Predictions of a model fitted to DFT for materials that may not exist (not first-principles results)

With ML-r2SCAN+rVV10 with HSE06 band edges, we obtain for Te vacancy in K3Ca2PaTe6 [C2/m] (remark: further charges may be stable) a (+/0) defect level above the top of the valence band of 1.74 eV.
With ML-HSE06 hybrid DFT, we obtain for Cl_{S} in AlPS4 [No. 112] (remark: further charges may be stable) a (+/0) defect level above the top of the valence band of 1.23 eV.
With ML-r2SCAN with HSE06 band edges, we obtain for O_{i} in Mg2Zr5O12 (magnesium zirconium oxide) [No. 5] (remark: further charges may be stable) a (+/0) defect level above the top of the valence band of 1.09 eV.
Calculations on Zn_{Cu} in SrLuCuSe3 (strontium lutetium copper selenide) [No. 63] with ML-HSE06 hybrid DFT (remark: further charges may be stable) yield a (+/0) defect level above the top of the valence band of 1.85 eV.
Calculations on Zr_{Er} in Er2HfS5 (erbium hafnium sulfide) [No. 62] with ML-HSE06 hybrid DFT (remark: further charges may be stable; 4f levels left out) yield a (+/0) defect level above the top of the valence band of 1.72 eV.
Calculations on Y on Ba's site in Ba2ZnN2 [I4/mmm] with ML-DD-RSH-CAM (remark: further charges may be stable) yield a (+/0) defect level above the top of the valence band of 1.67 eV.
With ML-r2SCAN+rVV10 with HSE06 band edges, we obtain for v_{N} in C9H7NO4Be [No. 15] (remark: further charges may be stable) a (+/0) defect level above the top of the valence band of 0.55 eV.
With ML-HSE06 hybrid DFT, we obtain for Hg_{i} in Be2CdHgO4 (beryllium cadmium mercury oxide) [No. 12] (remark: further charges may be stable) a (+/0) defect level above the top of the valence band of 2.02 eV.
With ML-DD-RSH-CAM, we obtain for Ba on Ca's site in Ca2P6O17 [P21] (remark: further charges may be stable) a (+/0) defect level above the top of the valence band of 2.90 eV.
Calculations on interstitial H in AgInW2O8 [P2/c] with ML-HSE06 hybrid DFT (remark: further charges may be stable) yield a (+/0) defect level above the top of the valence band of 2.75 eV.
With ML-r2SCAN with HSE06 band edges, we obtain for Y_{Sr} in Sr2LaNbO6 (strontium lanthanum niobium oxide) [No. 87] (remark: further charges may be stable) a (+/0) defect level above the top of the valence band of 4.25 eV.
With ML-HSE06 hybrid DFT, we obtain for Sc_{i} in ScSb (scandium antimonide) [No. 216] (remark: further charges may be stable) a (+/0) defect level above the top of the valence band of 1.69 eV.
Calculations on As_{Ga} in AlGaAs2 (aluminum gallium arsenide) [No. 115] with ML-r2SCAN+rVV10 with HSE06 band edges (remark: further charges may be stable) yield a (+/0) defect level above the top of the valence band of 0.87 eV.
Calculations on H_{i} in Bi2SeS2 [No. 160] with ML-DD-RSH-CAM (remark: further charges may be stable) yield a (+/0) defect level above the top of the valence band of 1.20 eV.
With ML-r2SCAN+rVV10 with HSE06 band edges, we obtain for H_{i} in Bi2O2Se [No. 15] (remark: further charges may be stable) a (+/0) defect level above the top of the valence band of 1.63 eV.
Calculations on v_{Pt} in intermetallic Hf2PtPdBi2 [No. 6] with ML-r2SCAN with HSE06 band edges (remark: further charges may be stable) yield a (+/0) defect level above the top of the valence band of 0.25 eV.
Calculations on Li_{Mg} in SrMgGe2O6 [No. 15] with ML-r2SCAN with HSE06 band edges (remark: further charges may be stable) yield a (+/0) defect level above the top of the valence band of 0.84 eV.
With ML-HSE06 hybrid DFT, we obtain for a Tm substitutional on Cu in Cu3NbS4 [P-43m, #215] (remark: further charges may be stable; 4f levels left out) a (+/0) defect level above the top of the valence band of 1.88 eV.
With ML-HSE06 hybrid DFT, we obtain for Ge_{P} in CuP8 (copper phosphide) [No. 2] (remark: further charges may be stable) a (+/0) defect level above the top of the valence band of 0.09 eV.
With ML-HSE06 hybrid DFT, we obtain for v_{Ta} in BaBi2Ta2O9 (barium bismuth tantalum oxide) [No. 36] (remark: further charges may be stable) a (+/0) defect level above the top of the valence band of 0.67 eV.
Calculations on Ba_{i} in BaSr2F6 (barium strontium fluoride) [No. 139] with ML-HSE06 hybrid DFT (remark: further charges may be stable) yield a (+/0) defect level above the top of the valence band of 8.09 eV.
With ML-r2SCAN with HSE06 band edges, we obtain for O_{P} in CdP2 (cadmium phosphide) [No. 96] (remark: further charges may be stable) a (+/0) defect level above the top of the valence band of 1.11 eV.
Calculations on Au_{O} in LiAl4BO8 [No. 216] with ML-r2SCAN with HSE06 band edges (remark: further charges may be stable) yield a (+/0) defect level above the top of the valence band of 3.86 eV.
With ML-HSE06 hybrid DFT, we obtain for C_{O} in Cu2Ta2O7 (copper tantalum oxide) [No. 14] (remark: further charges may be stable) a (+/0) defect level above the top of the valence band of 2.01 eV.
With ML-DD-RSH-CAM, we obtain for v_{N} in C12H14N4O4 [No. 2] (remark: further charges may be stable) a (+/0) defect level above the top of the valence band of 1.79 eV.
Calculations on O vacancy in SrWO4 [I41/a] with ML-r2SCAN with HSE06 band edges (remark: further charges may be stable) yield a (+/0) defect level above the top of the valence band of 3.36 eV.
With ML-HSE06 hybrid DFT, we obtain for Sm_{Sr} in scheelite-type SrZnF4 (remark: further charges may be stable; 4f levels left out) a (+/0) defect level above the top of the valence band of 6.91 eV.
With ML-DD-RSH-CAM, we obtain for interstitial Na in Na3TaS4 [P-43m] (remark: further charges may be stable) a (+/0) defect level above the top of the valence band of 4.76 eV.
With ML-r2SCAN with HSE06 band edges, we obtain for La_{Mg} in MgLa2O4 (magnesium lanthanum oxide) [No. 227] (remark: further charges may be stable) a (+/0) defect level above the top of the valence band of 4.47 eV.
Calculations on H_{i} in InGaO3 (indium gallium oxide) [No. 148] with ML-DD-RSH-CAM (remark: further charges may be stable) yield a (+/0) defect level above the top of the valence band of 4.57 eV.
With ML-r2SCAN+rVV10 with HSE06 band edges, we obtain for Ca_{Pr} in NaPrTe2 (sodium praseodymium telluride) [No. 227] (remark: further charges may be stable; 4f levels left out) a (+/0) defect level above the top of the valence band of 0.06 eV.
With ML-HSE06 hybrid DFT, we obtain for Sn_{In} in AgCdInSe3 (silver cadmium indium selenide) [No. 8] (remark: further charges may be stable) a (+/0) defect level above the top of the valence band of 0.73 eV.